Properties predicted by machine learning for possibly hypothetical materials (not calculations):

* junction between β-Al₀.₂₅In₀.₅Ga₁.₂₅O₃ and β-Ga₂O₃, strained to β-AlGaO₃ (001): an ML model of a dielectric-dependent hybrid + spin-orbit coupling (remark: this method failed a lab check) conduction-band offset (second layer minus the first layer) 0.3 eV
* Ba₄Ni₂P₃ [#1]: ML-r2SCAN G 22 GPa
* MgZnTe2 [P3m1]: ML-r²SCAN+rVV10 effective mass (holes) 0.9 m_0
* Mg₆Zn₄Sn₃Ge₂F₃₀ [#2], interstitial Sn (Snᵢ) diffusion, ion charge: 2, path: the easiest: ML-r²SCAN+rVV10 on a learned potential's paths activation energy for migration 0.7 eV
* SrTiO₃(100) grown on Ge(111), fit 2: ML-r²SCAN+rVV10 with HSE06 band edges valence-band offset (film minus the substrate) -2.9 eV
* Ge [#12], dilute Cu solute: ML-r²SCAN+rVV10 impurity solution energy relative to its pure element 1.0 eV
* Sc₃Cu₃Ge₃S₅ [#99]: ML-r²SCAN, from the Fermi surface average unscreened plasma frequency 3.8 eV
* junction between SrₓCa₁₋ₓTiO₃ (x = 0.5) and NaSbO₃, strained to GdScO₃ (001): an ML model of a dielectric-dependent hybrid + spin-orbit coupling (remark: this method failed a lab check) valence-band offset (first layer minus the second layer) 0.9 eV